Rough figures, taken from calculations and perturbed at random.

Approximate HSE06 hybrid DFT | N$_\text{O}$-H$_\text{i}$ in α-quartz germanium oxide (P3$_1$21) | double donor level (+/2+) above E$_v$ | -0.2 eV
Modelling Li$_\text{Al}$-S$_\text{N}$ in wurtzite aluminum nitride (P6$_3$mc) with approximate r2SCAN meta-GGA, one finds that the double donor level (+/2+) above E$_v$ is about 0.05 eV.
For Ta$_\text{Zr}$-Y$_\text{Zr}$ in m-zirconium oxide, approximate HSE06 hybrid DFT gives the donor level (0/+) above E$_v$ as 0.4 eV.
Property: double donor level (+/2+) above E$_v$; system: Cl on S's site next to Cl on S's site in 2H-MoS2 (P63/mmc) (remark: Cl_S–Cl_S(+2) has its parts in two layers); approximate r2SCAN meta-GGA value: 0.52 eV.
The predicted acceptor level (-/0) above E$_v$ for Sc$_\text{Hf}$-Ta$_\text{Hf}$ in monoclinic hafnium dioxide, using approximate r2SCAN meta-GGA, is about 4.01 eV.
[approximate HSE06 hybrid DFT] The transition level (4-/2-) above E$_v$ for N on O's site next to Ta on Hf's site in HfZrO4 (Pc, an ordered alloy) (remark: some electrons of N_O–Ta_Hf(-4) may be the host's own) is 5.6 eV.
For the donor level (0/+) above E$_v$ of C$_\text{Si}$-C$_\text{Si}$ in 3C-silicon carbide (F-43m), approximate HSE06 hybrid DFT yields 0.1 eV.
Within approximate HSE06 hybrid DFT, the double donor level (+/2+) above E$_v$ for a vacancy of Ca next to interstitial F in CaF2 (Fm-3m) (remark: the host may rearrange around v_Ca–F_i(+2); the host may rearrange around v_Ca–F_i(+1)) comes to about 0.5 eV.
For a system consisting of N$_\text{O}$-Ti$_\text{Zr}$ in m-zirconium oxide, the approximate PBE0 double acceptor level (2-/-) above E$_v$ is about 4.54 eV.
If you need the donor level (0/+) above E$_v$ for N$_\text{O}$-v$_\text{O}$ in rhombohedral lanthanum aluminum oxide (R-3c), approximate r2SCAN meta-GGA gives about 2.99 eV.
If approximate HSE06 hybrid DFT is used for Al on Si's site next to Sn on Si's site in diamond cubic Si (Fd-3m) (remark: Al_Si–Sn_Si(0) may not be converged), the resulting acceptor level (-/0) above E$_v$ is about 0.01 eV.
The short answer is that the approximate r2SCAN meta-GGA double donor level (+/2+) above E$_v$ for a vacancy of O next to a vacancy of O in alpha-Al2O3 (R-3c) is about 2.75 eV.
Here the double acceptor level (2-/-) above E$_v$ for Al$_\text{Si}$-F$_\text{i}$ in α-quartz silicon dioxide (remark: Al_Si–F_i can rearrange into a lower defect) is given by approximate r2SCAN meta-GGA as 2.9 eV.
As for C on Si's site next to F on C's site in 4H-SiC (P63mc), the donor level (0/+) above E$_v$ with approximate r2SCAN meta-GGA comes out at 1.2 eV.
